Approximate values: calculated results with some random noise added.

Approximate r²SCAN | interstitial Cr (Crᵢ) diffusion in rhombohedral yttrium oxide fluoride (R3̄m, no. 166, +3 charge state, unpaired electrons: 3) (remark: r2SCAN's barrier changed by +0.56 eV from the smaller supercell to the larger, so it may not be converged in the cell's size; In r2SCAN the search met a form with two or more host atoms on other elements' sites, 2.6 eV under the path's top) | upper bound on the 3D migration barrier | about 4.28 eV
If approximate r²SCAN is used for migration of the Si_Ta–V_Ta pair in WC-type tantalum mononitride (P6̄m2, no. 187), the resulting upper bound on the 3D migration barrier is about 4.74 eV.
The approximate r²SCAN number for the upper bound on the 3D migration barrier of interstitial Ti (Tiᵢ) diffusion in orthorhombic yttrium trifluoride (Pnma, no. 62, +4 charge state) is 1.9 eV.
Here the upper-bound estimate of the (1 1̄ 0) in-plane migration energy barrier for migration of the La_Ge–V_Ge pair in rutile germanium oxide (P4₂/mnm, no. 136, -5 charge state) is given by approximate r²SCAN as about 3.27 eV.
The approximate r²SCAN value of the upper-bound estimate of the (0 1 0) in-plane migration energy barrier for migration of the Si_Hf–V_Hf pair in polar orthorhombic hafnium dioxide (Pca2₁, no. 29, -4 charge state) is 3.7 eV.
For Sn migration by the interstitial mechanism in YF3 (Pnma, orthorhombic, charge +4), the upper bound on the 3D migration barrier expected from approximate r²SCAN is 1.92 eV.
Density functional theory with approximate r²SCAN puts the upper bound on the 3D migration barrier for Ni migration by the interstitial mechanism in SiC (P63mc, 4H, charge 0) at about 2.34 eV.
The approximate r²SCAN data give the upper bound on the 3D migration barrier for Cu migration by the interstitial mechanism in ZnO (P63mc, wurtzite, charge +1) as 0.7 eV.
